# Neural-network predictions

Calculations on amorphous La35Sr33Mg32 oxide with ML-r2SCAN+rVV10 (remark: a learned potential made the glass) yield an energy of formation ΔE_f of -3.17 eV per atom.
With ML-r2SCAN+rVV10, we obtain for a-Zn16Sn27Se38S19 (remark: a learned potential made the glass) an energy of formation ΔE_f of -0.40 eV per atom.
With ML-r2SCAN+rVV10, we obtain for amorphous 60.1SiO2-13.5La2O3-9.2P2O5-17.2CaO (mol%) (remark: a learned potential made the glass) an energy of formation ΔE_f of -3.16 eV per atom.
Calculations on a-Sb50Ge6S39Se5 with ML-r2SCAN+rVV10 (remark: a learned potential made the glass) yield an energy of formation ΔE_f of -0.10 eV per atom.
With ML-r2SCAN+rVV10, we obtain for amorphous Ni74Si26 oxide (remark: a learned potential made the glass) an energy of formation ΔE_f of -2.06 eV per atom.
With ML-r2SCAN+rVV10, we obtain for a-In18S64Se18 (remark: a learned potential made the glass) an energy of formation ΔE_f of -0.18 eV per atom.
With ML-r2SCAN+rVV10, we obtain for amorphous Zr51Bi44Ti5 oxide (remark: a learned potential made the glass) an energy of formation ΔE_f of -2.70 eV per atom.
With ML-r2SCAN+rVV10, we obtain for amorphous Si70Al12B11Zr7 oxynitride with 58% N (remark: a learned potential made the glass) an energy of formation ΔE_f of -1.82 eV per atom.
Calculations on a-Al42As14Sb4Se40 with ML-r2SCAN+rVV10 (remark: a learned potential made the glass) yield an energy of formation ΔE_f of -0.68 eV per atom.
Calculations on amorphous Ti62Ba24Zn14 oxide with ML-r2SCAN+rVV10 (remark: a learned potential made the glass) yield an energy of formation ΔE_f of -3.19 eV per atom.
With ML-DFT (r2SCAN), we obtain for amorphous W53Ir43Zr4 (remark: a learned potential made the glass) an energy of formation ΔE_f of 0.03 eV per atom.
Calculations on amorphous 82.4ZrO2-17.6Nb2O5 (mol%) with ML-r2SCAN+rVV10 (remark: a learned potential made the glass) yield an energy of formation ΔE_f of -3.40 eV per atom.
With ML-DFT (r2SCAN), we obtain for Fe73B21Al6 metallic glass (remark: a learned potential made the glass) an energy of formation ΔE_f of 0.00 eV per atom.
With ML-r2SCAN+rVV10, we obtain for a-Sb14B9Te77 (remark: a learned potential made the glass) an energy of formation ΔE_f of 0.05 eV per atom.
With ML-r2SCAN+rVV10, we obtain for amorphous W35As37Sb28 (remark: a learned potential made the glass) an energy of formation ΔE_f of 0.15 eV per atom.
With ML-r2SCAN+rVV10, we obtain for amorphous Ti60Ga40 oxynitride with 5% N (remark: a learned potential made the glass) an energy of formation ΔE_f of -2.75 eV per atom.
With ML-r2SCAN+rVV10, we obtain for a-Ge16Te54Se30 (remark: a learned potential made the glass) an energy of formation ΔE_f of 0.00 eV per atom.
Calculations on Co66P13Hf21 metallic glass with ML-DFT (r2SCAN) (remark: a learned potential made the glass) yield an energy of formation ΔE_f of -0.28 eV per atom.
With ML-r2SCAN+rVV10, we obtain for amorphous 55SiO2-28.1ZrO2-9.9Al2O3-7B2O3 (mol%) (remark: a learned potential made the glass) an energy of formation ΔE_f of -3.09 eV per atom.
Calculations on Co61Fe29B10 metallic glass with ML-DFT (r2SCAN) (remark: a learned potential made the glass) yield an energy of formation ΔE_f of 0.05 eV per atom.
Calculations on amorphous 80Bi2O3-20Nb2O5 (mol%) with ML-r2SCAN+rVV10 (remark: a learned potential made the glass) yield an energy of formation ΔE_f of -1.72 eV per atom.
With ML-r2SCAN+rVV10, we obtain for a-Nb10Se77Te13 (remark: a learned potential made the glass) an energy of formation ΔE_f of -0.09 eV per atom.
Calculations on a-Si0.68Ba0.27Zn0.05O1.12N0.373 with ML-r2SCAN+rVV10 (remark: a learned potential made the glass) yield an energy of formation ΔE_f of -2.56 eV per atom.
With ML-r2SCAN+rVV10, we obtain for amorphous La58Ti29Al10Si3 oxide (remark: a learned potential made the glass) an energy of formation ΔE_f of -3.60 eV per atom.